Machine-learning estimates for known or invented materials (not calculations):

| formula | space group | system | functional | surface energy σ [J m-2] |
|---|---|---|---|---|
| Mn-Ni-Ga compound MnNi4Ga3 | R-3m, no. 166 | (10-11) facet | ML-r2SCAN | 1.71 |
| Cr-Ni-Zn compound CrNi12Zn3 | P4/mmm, no. 123 | (102) facet | ML-r2SCAN | 2.20 |